ML-DFT (r2SCAN) predicts that the (010) facet of monoclinic SrB2O3(OH)2 in P21/c has an ionization potential of 6.21 eV.
ML-DFT (r2SCAN) gives tetragonal MnRh3Zn4 in P4/mmm a K0 of 167 GPa.